Estimated by a model fitted to DFT

The B_Hf-Hf_i pair in monoclinic HfO2 was studied in ML-predicted HSE06 (remark: shallow levels aren't counted), where its E(+1/0) − E_VBM equals 4.56 eV.